Learned estimates of DFT results for materials that may not exist

According to ML-r²SCAN, amorphous Sb54Ti46 oxynitride with 37% N (remark: a learned potential made the glass) has an estimated electronic gap counting tail states of 1.87 eV.
At the ML-HSE level, amorphous Al54Si33Sc13 oxide (remark: a learned potential made the glass) shows an estimated electronic gap counting tail states of 5.57 eV.